Machine-learning estimates, not calculations

compound	theory	remark	work of separation (WoS) [J m⁻²]
Pm3̄m LiTl(111) on a R3̄m Y₂C(0001) substrate	ML-predicted r2SCAN+rVV10	-	1.8
C2/c Cu₆Sn₅(001) on a Fm3̄m Ni(111) substrate	ML-predicted r2SCAN+rVV10	-	2.92
R3̄m HgIn(112̄0) on an Imm2 SrSi₆N₈(110) substrate	ML-predicted r2SCAN+rVV10	this method failed a lab check: work of separation	1.81
I4/m Ta4N5(100) on Fm-3m GdSb(100)	ML-predicted r2SCAN+rVV10	-	2.13
Cmcm BaPd(010) on a P3̄m1 La₂O₂Se(011̄1) substrate	ML-predicted r2SCAN+rVV10	this method failed a lab check: work of separation	0.59
Pnnm FeSe₂(101) on a R3m BaTiO₃(112̄0) substrate	ML-predicted r2SCAN+rVV10	-	0.84
P6/mmm NdGa₂(101̄2) on a P4/nmm ThOS(001) substrate	ML-predicted r2SCAN+rVV10	this method failed a lab check: work of separation	1.17
Im3̄m Nb(100) on a Fd3̄m Si(100) substrate	ML-predicted r2SCAN+rVV10	this method failed a lab check: work of separation	4.3
R-3m Sb(0001) on C2/m AlNbO4(110)	ML-predicted r2SCAN+rVV10	this method failed a lab check: work of separation	0.35
I4₁/amd ThSiO₄(110) on a Pmn2₁ Cu₂MgSiSe₄(110) substrate	ML-predicted r2SCAN+rVV10	-	0.83
P4/mmm NbIr(101) on a P3̄m1 La₂O₂S(011̄1) substrate	ML-predicted r2SCAN+rVV10	this method failed a lab check: work of separation	1.53
Pm3̄m ScPt₃(100) on a Fm3̄m CdF₂(110) substrate	ML-predicted r2SCAN+rVV10	this method failed a lab check: work of separation	2.01
R3̄c Ni₃C(011̄2) on an I4₁/amd CaCrO₄(110) substrate	ML-predicted r2SCAN+rVV10	this method failed a lab check: work of separation	1.27
Ccce AuSn₄(110) on a Fm3̄m TaN(100) substrate	ML-predicted r2SCAN+rVV10	-	1.09
P4/nmm PbClF(001) on a F4̄3m YNiBi(100) substrate	ML-predicted r2SCAN+rVV10	-	0.67
Pm3̄m Fe₄N(110) on a P6₃/mmc Mg(0001) substrate	ML-predicted r2SCAN+rVV10	-	1.96